Crystal	Symmetry	Theory	Bulk resistivity times mean free path along the axis where the product is largest [×10⁻¹⁶ Ω m²]
Sr2NiCuP2	P-6m2	ML-r2SCAN	352
Ti3B2	P4/mbm	ML-r2SCAN	21.4
Hf3Ta14Si19GeN7	R3m	ML-r2SCAN	67
La2Ga7Ge	P-4m2	ML-r2SCAN	44.4
In7Pd2WAu14	I-42d	ML-r2SCAN	31.0
ScHPt6	P4/mmm	ML-r2SCAN	9.8
SnPt2Ga2	P4/nmm	ML-r2SCAN	24.0
Sb6SiBi2Te3	P-31m	ML-r2SCAN+rVV10	276
Ti2PtCu2MnCo2	P-6m2	ML-r2SCAN	30.3
Mn2Ni3Ge5	Cmc2_1	ML-r2SCAN	46.6
MnNFe2	P4/mmm	ML-r2SCAN	16.8
NiIn3Sn	C2/m	ML-r2SCAN	16.7
Zn3VFe8	R3m	ML-r2SCAN	16.6
YErCdNi8Hg	P-1	ML-r2SCAN	17.2
Sb3As	P2/m	ML-r2SCAN	22.6
TbMo3In2	P6/mmm	ML-r2SCAN	19.3
Zr2VS6	C2/m	ML-r2SCAN+rVV10	285
Mg18In2Sn2IrRh3	P2_1/m	ML-r2SCAN	29.1
Ba7Hf7Zr8Ge12	C2/m	ML-r2SCAN	128
AlGe2N4	I-42d	ML-r2SCAN	36.4
Ti3Zn2GeIr5Pt	Pbam	ML-r2SCAN	47.8
Al7In3	C2/m	ML-r2SCAN	8.3
YZnSi4Ru4	I4/mmm	ML-r2SCAN	24.6
Y2Rh17	R-3m	ML-r2SCAN	11.9